Values estimated by a neural network for materials that may not exist:

Calculations on Y2Cu3Sn5 in Cmc21, No. 36 with ML-DFT (r2SCAN) yield a bulk resistivity at room temperature of 47 μΩ·cm.
Calculations on a Bi2MgO4(1 1 0) slab in P4/ncc, No. 130 (from the bulk band edges) with ML-hybrid DFT (HSE06) yield a VBM depth below vacuum of 5.92 eV.
Calculations on Li2ZrO2 in Immm with ML-DFT (r2SCAN) yield an E_form of -2.32 eV atom⁻¹.
With ML-r²SCAN+rVV10, we obtain for Ru2IrO7 in R-3m an E_form of -0.91 eV atom⁻¹.